# Output of a DFT surrogate for known or invented materials

Crystal  Method  Remark  Formation energy [eV/atom]
Si18.8Y12.8Ti3.9O64.5 glass  ML-r2SCAN  a learned potential made the glass  -3.26
Si17.2Al9.4Ta7.1O66.3 glass  ML-r2SCAN  a learned potential made the glass  -2.96
Al19.6Mg14.3Si3.7Ta3.3O59.2 glass  ML-r2SCAN  a learned potential made the glass  -3.02
amorphous Si62Sc38 oxynitride with 39% N  ML-r2SCAN  a learned potential made the glass  -2.41
Si27.7Y7.8O59.3N5.2 glass  ML-r2SCAN  a learned potential made the glass  -2.92
silicon-antimony-tellurium-selenium glass (21 at.% Si, 15 at.% Sb, 13 at.% Te and 51 at.% Se)  ML-r²SCAN+D3  a learned potential made the glass  -0.25
amorphous Sb65Ti35 oxynitride with 34% N  ML-r2SCAN  a learned potential made the glass  -1.53
Sc16.8Si11.6Ta6.7O65 glass  ML-r2SCAN  a learned potential made the glass  -3.24
amorphous La58Al32Si10 oxide  ML-r2SCAN  a learned potential made the glass  -3.44
Ti11.7Al11.4Si9.2Mg4.4O63.3 glass  ML-r2SCAN  a learned potential made the glass  -3.03
Si17.5Sc9.9Al9.1O63.5 glass  ML-r2SCAN  a learned potential made the glass  -3.16
Si27.5Al5.1Ta1.4O66 glass  ML-r2SCAN  a learned potential made the glass  -2.93
amorphous Si60Ti40 oxynitride with 23% N  ML-r2SCAN  a learned potential made the glass  -2.45
germanium-arsenic-antimony-sulfur glass (3 at.% Ge, 11 at.% As, 5 at.% Sb and 81 at.% S)  ML-r²SCAN+D3  a learned potential made the glass  -0.01
amorphous Si60Ta29Al11 oxynitride with 5% N  ML-r2SCAN  a learned potential made the glass  -2.81
amorphous As51Ti49 oxide  ML-r2SCAN  a learned potential made the glass  -2.37
amorphous Ti41Ta37Y22 oxide  ML-r2SCAN  a learned potential made the glass  -2.99
Si18.1Sr15.4Ti5O61.5 glass  ML-r2SCAN  a learned potential made the glass  -3.16
Ta18.2Sr18.2O63.6 glass  ML-r2SCAN  a learned potential made the glass  -3.11
germanium-silicon-arsenic glass (17 at.% Ge, 67 at.% Si and 16 at.% As)  ML-r²SCAN+D3  a learned potential made the glass  -0.37
Si25.4Sr11.9O62.7 glass  ML-r2SCAN  a learned potential made the glass  -3.06
amorphous Al34Si29Y22Ta15 oxide  ML-r2SCAN  a learned potential made the glass  -3.19
amorphous As15Ge6Te79  ML-r²SCAN+D3  a learned potential made the glass  0.12
gallium-germanium-sulfur glass (16 at.% Ga, 39 at.% Ge and 45 at.% S)  ML-r²SCAN+D3  a learned potential made the glass  -0.27
Sr19.3Ga18.4Al6.1O56.1 glass  ML-r2SCAN  a learned potential made the glass  -2.76
tellurium-sulfur glass (58 at.% Te and 42 at.% S)  ML-r²SCAN+D3  a learned potential made the glass  0.09
amorphous Si18Ge14Te68  ML-r²SCAN+D3  a learned potential made the glass  0.05
amorphous Se77Ti23 oxynitride with 40% N  ML-r2SCAN  a learned potential made the glass  -1.24
Ta17Si8.5Y6O68.5 glass  ML-r2SCAN  a learned potential made the glass  -3.09
gallium-germanium-antimony-selenium-sulfur glass (8 at.% Ga, 44 at.% Ge, 14 at.% Sb, 15 at.% Se and 19 at.% S)  ML-r²SCAN+D3  a learned potential made the glass  -0.13
amorphous Si57La43 oxynitride with 40% N  ML-r2SCAN  a learned potential made the glass  -2.51
amorphous Si27Ge12Sb7S47Se7  ML-r²SCAN+D3  a learned potential made the glass  -0.38